Compound  Space group  Method  DOS at the Fermi level [per eV per atom]
SrAl3B  Cmmm  ML-DFT-r2SCAN  0.265
In4Sn5Bi  P4/mmm  ML-DFT-r2SCAN  0.497
Cs6AsO6  R-3  ML-r2SCAN+rVV10  0.661
Al3Ga12Ag2PdAu6  P4/mmm  ML-DFT-r2SCAN  0.310
La3NiPd2Sn3  P-62m  ML-DFT-r2SCAN  0.259
OsIrSbO6  P-31c  ML-DFT-r2SCAN  0.253
YIrIn  C2/m  ML-DFT-r2SCAN  0.512
Sc2RhZn3  P4/mmm  ML-DFT-r2SCAN  0.487
Sc2TaN3  Pnma  ML-DFT-r2SCAN  0.248
Sc4Ir2Sn5  P2/m  ML-DFT-r2SCAN  0.405
BaZn2Sn2  P4/nmm  ML-DFT-r2SCAN  0.255
Ti3MnZn2C  Fd-3m  ML-DFT-r2SCAN  0.555
CdTh3  P4/mmm  ML-r2SCAN+rVV10  1.06
HfZr2NiPt3As4  Pm  ML-DFT-r2SCAN  0.146
Au8Ni3Ga2  P63/mmc  ML-DFT-r2SCAN  0.416
Sc2TiFe5Si2  P4/mbm  ML-DFT-r2SCAN  0.654
TiP  Immm  ML-DFT-r2SCAN  0.444
MnNb16Zn5Cu6Ir2  Cm  ML-DFT-r2SCAN  0.74
Fe3Pd2Al2  C2/m  ML-DFT-r2SCAN  0.450
CoPtZn2  Fm-3m  ML-DFT-r2SCAN  0.261
CuSnV  Fmmm  ML-DFT-r2SCAN  0.363
Ba6Zn2Mn  Fmmm  ML-r2SCAN+rVV10  0.87
CaDyGaCuSn2  P-31m  ML-DFT-r2SCAN  0.269
Fe2Cu7Rh7Se24  P4_2/mmc  ML-DFT-r2SCAN  0.462